Machine-learning estimates, not calculations

{"compound": "anatase TiO2", "space_group": "I41/amd", "system": "nearest-neighbour pair of the Cl_O substitutional defect and C occupying one Ti site", "method": "surrogate HSE06", "binding energy (positive if they attract) (C_Ti(0) + Cl_O(+3) → C_Ti–Cl_O(+3)) [eV]": 1.88}
{"compound": "wurtzite AlN", "space_group": "P63mc", "system": "Te on N's site next to interstitial O", "method": "ML-estimated HSE06", "binding energy (Fermi level at mid-gap) [eV]": 1.07}
{"compound": "HfSiO4", "space_group": "I41/amd", "system": "barium at a hafnium site paired with indium substituting for silicon", "method": "ML-estimated HSE06", "fixed-charge binding energy (q = -2) [eV]": -0.02}
{"compound": "zinc-blende InP", "system": "nearest-neighbor pair of substitutional W on the In sublattice and a Sc atom occupying an In site", "method": "ML-HSE06", "binding energy of the neutral pair [eV]": 0.05}
{"compound": "3C-SiC", "system": "B on C's site next to Pd on Si's site", "method": "ML-estimated HSE06", "binding energy at E_F = the conduction band's bottom [eV]": -0.39}
{"compound": "wurtzite GaN", "space_group": "P63mc", "system": "complex of substitutional barium on the gallium sublattice and manganese replacing a gallium atom", "method": "ML-estimated HSE06", "reaction energy gain for Ba_Ga(-1) + Mn_Ga(-1) → Ba_Ga–Mn_Ga(-2) [eV]": -0.33}
{"compound": "m-HfO2", "system": "vacant O site and a single N atom replacing O side by side", "method": "ML-HSE06", "binding energy (positive if they attract) (N_O(-1) + v_O(+2) → N_O–v_O(+1)) [eV]": 0.85}
{"compound": "diamond-cubic Ge", "space_group": "Fd-3m", "system": "Cl_Ge substitution paired with a Li atom at an interstitial site", "method": "ML-estimated HSE06", "fixed-charge binding energy (q = +2) [eV]": 0.36}
{"compound": "β-Si3N4", "system": "P_Si-Y_Si pair", "method": "ML-HSE06", "binding energy (positive if they attract) (Fermi level at the conduction band's bottom) [eV]": -0.85}
{"compound": "silicon", "system": "Be_Si-Se_Si pair", "method": "estimated HSE06", "binding energy (positive if they attract) (Be_Si(-2) + Se_Si(+2) → Be_Si–Se_Si(0)) [eV]": 2.11}
{"compound": "quartz (SiO2)", "space_group": "P3221", "system": "nearest-neighbor pair of a V_Si vacancy and magnesium substituting for silicon", "method": "estimated HSE06", "binding energy for all-neutral constituents [eV]": 3.58}
{"compound": "bixbyite Y2O3", "system": "nearest-neighbour configuration of F at an interstitial site and P at a site normally held by Y", "method": "estimated HSE06", "binding energy for P_Y(0) + F_i(-1) → P_Y–F_i(-1) [eV]": 0.53}
{"compound": "bixbyite In2O3", "system": "Be on In's site next to interstitial Li", "method": "ML-HSE06", "binding energy (attraction positive) for Be_In(-1) + Li_i(+1) → Be_In–Li_i(0) [eV]": 0.98}
{"compound": "HfZrO4", "space_group": "Pc", "system": "C replacing a Hf atom paired with a Cd atom occupying a Zr site, an ordered alloy", "method": "ML-HSE06", "binding energy evaluated at mid-gap [eV]": 0.7}
{"compound": "monoclinic ZrO2", "space_group": "P21/c", "system": "Hf at a site normally held by Zr directly beside a single Sn atom replacing Zr", "method": "ML-HSE06", "Fermi-level-dependent binding energy at mid-gap [eV]": 0}
{"compound": "crystalline InGaZnO4, with Ga and Zn ordered in rows", "system": "In monovacancy immediately neighbouring one Re atom in place of a host Zn atom", "method": "ML-estimated HSE06", "binding energy of the +1 complex [eV]": 3.37}
{"compound": "A-La2O3", "system": "F occupying one O site and one Zr atom in place of a host La atom on neighbouring sites", "method": "ML-HSE06", "energy released by the reaction F_O(+1) + Zr_La(-1) → F_O–Zr_La(0) [eV]": 0.35}
{"compound": "α-Al2O3", "space_group": "R-3c", "system": "Cu on Al's site next to interstitial Cu", "method": "surrogate HSE06", "binding energy (positive if they attract) (Cu_Al(-2) + Cu_i(-1) → Cu_Al–Cu_i(-3)) [eV]": 0.19}
{"compound": "diamond", "system": "F occupying one C site as a nearest neighbour of N substituting for C", "method": "ML-estimated HSE06", "neutral complex dissociation energy [eV]": 4.98}
{"compound": "wurtzite ZnO", "system": "Be on Zn's site next to Cl on O's site", "method": "ML-HSE06", "pair binding energy for a Fermi level at the valence band's top [eV]": 0.28}
{"compound": "rutile SnO2", "system": "calcium on the tin site next to antimony replacing a tin atom", "method": "surrogate HSE06", "energy gain upon Ca_Sn(-1) + Sb_Sn(+1) → Ca_Sn–Sb_Sn(0) [eV]": 0.73}
{"compound": "cubic AlAs", "system": "complex of phosphorus on the arsenic site and a tellurium atom occupying an arsenic site", "method": "surrogate HSE06", "pair binding energy (P_As(0) + Te_As(+1) → P_As–Te_As(+1)) [eV]": 0.04}
{"compound": "β-Ga2O3", "system": "interstitial O atom next to the N-on-O substitution", "method": "ML-estimated HSE06", "fixed-charge binding energy for N_O(+2) + O_i(+1) → N_O–O_i(+3) [eV]": 1.64}
{"compound": "Si2N2O", "space_group": "Cmc21", "system": "complex of B replacing a Si atom and a Te atom occupying an O site", "method": "ML-HSE06", "binding energy (positive if they attract) (B_Si(-1) + Te_O(+1) → B_Si–Te_O(0)) [eV]": 2.34}